These calculated values have been blurred a little, so none is exact

Crystal; System; Functional; Complex binding energy with E_F at the host's own trapped hole's level [eV]
monoclinic HfO2; single Ta atom replacing Hf immediately neighbouring Zr occupying one Hf site; approximate HSE06; -0.33